| crystal | symmetry | functional | estimated smallest direct gap including spin–orbit coupling (SOC) [eV] |
|---|---|---|---|
| Li7NbO6 | #146 | ML-DFT-r2SCAN | 4.6 |